Estimated by a model fitted to DFT

compound, symmetry, system, theory, result
bixbyite Y2O3, -, Ba atom occupying an Y site beside Al at an Y site, ML-predicted HSE06, binding energy with pair and constituents neutral 0.99 eV
monoclinic ZrO2, P21/c, La on Zr's site next to interstitial O, surrogate HSE06, E_B (neutral) 1.01 eV
ZrSiO4, I41/amd, beryllium atom at an interstitial site paired with a F_i interstitial, ML-estimated HSE06, equilibrium binding energy at the valence band's top -0.29 eV
ceria (CeO2), Fm-3m, As substituting for Ce paired with Sc substituting for Ce, ML-estimated HSE06, binding energy of the complex formed via As_Ce(-1) + Sc_Ce(-1) → As_Ce–Sc_Ce(-2) 0.22 eV
B4 ZnO, -, As_O substitutional defect adjacent to F occupying one O site, ML-estimated HSE06, binding energy when E_F lies at mid-gap 0.3 eV
beta-Si3N4, P63/m, interstitial Li next to interstitial Li, ML-HSE06, binding energy of the pair in charge state +2 -0.52 eV
zinc-blende GaP, -, nearest-neighbour configuration of Fe at an interstitial site and La at a site normally held by Ga, ML-HSE06, E_B (neutral) 0.19 eV
bixbyite In2O3, Ia-3, complex of the Cr_i defect and the F interstitial at nearest-neighbour separation, surrogate HSE06, fixed-charge binding energy for Cr_i(+3) + F_i(-1) → Cr_i–F_i(+2) 1.31 eV
zinc-blende GaSb, -, complex of Si replacing a Sb atom and a Cl interstitial, estimated HSE06, charge-conserving binding energy for Si_Sb(-1) + Cl_i(-1) → Si_Sb–Cl_i(-2) -0.04 eV
theta-Al2O3, -, Sn_Al-C_i complex, estimated HSE06, binding energy for Sn_Al(+1) + C_i(-1) → Sn_Al–C_i(0) 1.29 eV
"In0.5Ga0.5As, with In and Ga in alternate (001) planes (the real alloy is mostly random)", -, first-neighbour pair formed by Zn at a site normally held by In and Sn substituting for In, estimated HSE06, energy released by the reaction Sn_In(+1) + Zn_In(-1) → Sn_In–Zn_In(0) 0.25 eV
alpha-quartz SiO2, -, nearest-neighbor pair of a Li atom at an interstitial site and a V_O vacancy, ML-predicted HSE06, binding energy for v_O(0) + Li_i(+1) → v_O–Li_i(+1) -0.11 eV
germanium, -, As_Ge-Ge_i complex, ML-predicted HSE06, association energy for As_Ge(+1) + Ge_i(+2) → As_Ge–Ge_i(+3) -0.42 eV
"SiGe, ordered as zinc blende (the real alloy is random)", -, Al on Ge's site next to a vacancy of Ge, estimated HSE06, neutral complex dissociation energy 0.66 eV
bulk 2H-WSe2, -, complex of substitutional potassium on the tungsten sublattice and substitutional antimony on the tungsten sublattice, ML-predicted HSE06, energy gain upon K_W(+1) + Sb_W(-1) → K_W–Sb_W(0) 0.68 eV
bulk hexagonal BN, -, C on N's site next to interstitial Ni, ML-predicted HSE06, "energy lowering upon pairing, C_N(-1) + Ni_i(+1) → C_N–Ni_i(0) 2.33 eV"
monoclinic Ga2O3, -, Li_i interstitial beside interstitial H, ML-estimated HSE06, fixed-charge binding energy (q = +2) -0.23 eV
rutile TiO2, P42/mnm, substitutional Mo on the Ti site adjacent to the C-on-O substitution, ML-predicted HSE06, binding energy of the +4 complex 0.29 eV
wurtzite AlN, P63mc, Zn-on-Al substitution and a single Sn atom replacing Al side by side, ML-predicted HSE06, pair binding energy at total charge 0 0.59 eV
rutile SnO2, P42/mnm, complex of Ta substituting for Sn and a Zr atom occupying a Sn site, estimated HSE06, binding energy when E_F lies at mid-gap 0.16 eV
alpha-BeO, -, Y_Be-N_i complex, estimated HSE06, binding energy for E_F pinned at the conduction band's bottom 0.8 eV
4H-SiC, P63mc, Ge on Si's site next to interstitial Co, ML-predicted HSE06, binding energy with the Fermi level at mid-gap -0.02 eV
zinc-blende GaAs, F-43m, single Sn atom replacing Ga as a nearest neighbour of Se on the As sublattice, estimated HSE06, energy released by the reaction Se_As(+1) + Sn_Ga(+1) + 2 e⁻ → Se_As–Sn_Ga(0) 0.16 eV
"hafnon, HfSiO4", -, complex of phosphorus at a silicon site and interstitial potassium, ML-predicted HSE06, binding energy of the complex formed via P_Si(+1) + K_i(+1) → P_Si–K_i(+2) -0.24 eV
hexagonal La2O3, -, complex of Ti in place of one La atom and interstitial C, surrogate HSE06, binding energy (positive if they attract) (Ti_La(+1) + C_i(0) → Ti_La–C_i(+1)) 1.22 eV
diamond cubic Si, -, vanadium at a substitutional site complexed with the lithium interstitial, estimated HSE06 hybrid DFT, "pairing energy ((vanadium_Si–Li_i)^2+ from vanadium_Si^+ + Li_i^+, energy released on pairing) -0.13 eV"
wurtzite GaN, -, Li_i-N_i pair, estimated HSE06, neutral-state association energy 2 eV
diamond, -, nearest-neighbor pair of a fluorine interstitial and interstitial fluorine, estimated HSE06, neutral complex dissociation energy 0.4 eV
2H-MoS2, P63/mmc, O_S-K_i complex, estimated HSE06, binding energy (positive if they attract) (Fermi level at mid-gap) 0.18 eV
2H-WS2, -, first-neighbour pair formed by a single F interstitial and one Na atom in an interstitial position, ML-HSE06, binding energy (positive if they attract) (Fermi level at the conduction band's bottom) 0.62 eV
zinc-blende InP, -, nearest-neighbour pair of Si substituting for In and Ga on the In sublattice, ML-predicted HSE06, complex binding energy with E_F at the conduction band's bottom -0.04 eV
polar orthorhombic HfO2, Pca21, P occupying one Hf site and Ni at a site normally held by Hf side by side, surrogate HSE06, binding energy (positive if they attract) (Fermi level at the host's own trapped hole's level) 0.47 eV